All results below come from a machine-learned surrogate that estimates what the named method would give; none is a calculation or measurement. Some random noise has been added.

The predicted binding energy of the complex (positive if bound) for neutral pair from neutral constituents for an As(Ti)-Va(O) pair in tetragonal SrTiO3 (I4/mcm), using ML-estimated HSE06 hybrid DFT, is about 1.0 eV.
According to ML-estimated HSE06 hybrid DFT, the binding energy (energy cost of separating the pair) for neutral pair from neutral constituents for O on Si's site next to interstitial H in zinc-blende SiGe (F-43m, an ordered alloy) equals 2.4 eV.
Evaluating the interface segregation energy (lowest-energy interface site minus semiconductor bulk site) for the Pb/Si(100) interface with the B interstitial (remark: an idealized interface) with ML-estimated r2SCAN meta-GGA gives -1.6 eV.
For the Pb(001)/Si-ended Mo3Si(110) (A15 structure) stack with H at an areal density of 6.4 nm^-2 between the layers (remark: this method has passed no lab check, and failed one on pairs that react), the work of separation at the ML-estimated r2SCAN+rVV10 level of theory is 0.8 J/m².
[ML-estimated r2SCAN meta-GGA] The solute segregation energy (energy with the dopant at its preferred interface site less that with it in the semiconductor) for one Al atom in an interstitial position at the NiGe/Si(100) interface (remark: an idealized interface) is -2.7 eV.
Next is MoNi4 (relaxed from COD 1523776) on Si(111) with N substituting for Si at the interface (remark: an idealized interface), where ML-estimated r2SCAN meta-GGA puts the segregation energy per atom (most stable interface position minus a position inside the semiconductor) at -2.5 eV.
With exchange and correlation described by ML-estimated HSE06 hybrid DFT, the binding energy Eb for neutral pair from neutral constituents (energy cost of separating the pair) for C on N's site next to interstitial S in h-BN (P63/mmc) is 2.7 eV.
The table lists the ML-estimated r2SCAN meta-GGA relaxed film-substrate work of separation for the Pt(001)/ZnO(10-10) (wurtzite structure) interface with an amount of C equivalent to 2/3 ML (remark: not checked against measurements) as 1.03 J/m².
ML-estimated HSE06 hybrid DFT | a single B interstitial held at a vacancy decorated with two S on adjacent substitutional sites in diamond cubic Si (Fd-3m) | trapping energy (energy released when the neutral cluster binds one more neutral interstitial) | 3.87 eV
The ML-estimated r2SCAN meta-GGA number for the solute segregation energy (energy with the dopant at its preferred interface site less that with it in the semiconductor) of interstitial C sitting between the Cr (bcc) film and the SiGe(100) surface (remark: an idealized interface) is -2.65 eV.
In ML-estimated HSE06 hybrid DFT, the total binding energy (neutral cluster relative to all its separate neutral parts, positive if bound) associated with the vacancy-centred Ga2SV cluster in Ge (germanium) is 4.57 eV.
Checked the ML-estimated r2SCAN meta-GGA segregation energy for the YIn3/Si(100) interface with the C_Si substitutional defect (remark: an idealized interface) and got -0.5 eV.
Within the ML-estimated HSE06 hybrid DFT approximation, the stepwise interstitial binding energy for Si-I containing interstitial Cu attached to the vacancy-dopant cluster Zn3V (remark: all defects neutral) takes the value about 2.31 eV.
The entry for Si on Sc's site next to interstitial Sc in cubic Sc2O3 (Ia-3) records the ML-estimated HSE06 hybrid DFT complex binding energy (neutral defects, energy cost of separating the pair) as 0.5 eV.
For one N atom in place of a host Si atom at the Cr3Ge (A15)/SiGe(100) interface (remark: an idealized interface), the ML-estimated r2SCAN meta-GGA segregation energy is -2.54 eV.
At the ML-estimated HSE06 hybrid DFT level, the E_bind (energy released on pairing) for neutral defects for the H_O–Te_O pair in corundum (Al2O3) is 0.50 eV.
Modelling one Zr atom in an interstitial position located at the Si(100)/ScAs (rock salt) boundary (remark: an idealized interface) with ML-estimated r2SCAN meta-GGA, one finds that the segregation energy (energy change on moving the dopant from inside the semiconductor to its most stable interface site) is -1.72 eV.
